{"formula": "MoB", "sg": "No. 187", "xc": "ML-DFT-r2SCAN", "least unscreened plasma energy over polarisations [eV]": 6.1}
{"formula": "Ba2Bi6TiZn", "sg": "C2/m", "xc": "ML-DFT-r2SCAN", "least unscreened plasma energy over polarisations [eV]": 1.7}
{"formula": "Y2ScNb4Ga15Ru2", "sg": "R3", "xc": "ML-DFT-r2SCAN", "least unscreened plasma energy over polarisations [eV]": 2.0}
{"formula": "Sc14Si2Bi21As3Pd40", "sg": "No. 7", "xc": "ML-DFT-r2SCAN", "least unscreened plasma energy over polarisations [eV]": 1.8}
{"formula": "Ag5Au3", "sg": "No. 65", "xc": "ML-DFT-r2SCAN", "least unscreened plasma energy over polarisations [eV]": 8.1}
{"formula": "LaNiCu2Ga", "sg": "Imm2", "xc": "ML-DFT-r2SCAN", "least unscreened plasma energy over polarisations [eV]": 3.7}
{"formula": "Zr3ZnIn", "sg": "No. 11", "xc": "ML-DFT-r2SCAN", "least unscreened plasma energy over polarisations [eV]": 1.8}
{"formula": "ScPd3Zn2", "sg": "Cmmm", "xc": "ML-DFT-r2SCAN", "least unscreened plasma energy over polarisations [eV]": 3.2}